YEr7Sb8Pd8 (space group F-43m) | ML-DFT (r2SCAN) | hole-polaron binding energy Eb: 3.8 meV
BaScAgS₃ (space group P2₁/m, #11) | ML-r²SCAN+rVV10 and r²SCAN | hole-polaron binding energy Eb: 69 meV
Ba₃TeO₆ (barium orthotellurate) (space group P2₁/c, #14) | ML-DFT (r2SCAN) | hole-polaron binding energy Eb: 300 meV
C5H6BiCl4N (space group Cc) | ML-r²SCAN+rVV10 and r²SCAN | hole-polaron binding energy Eb: 158 meV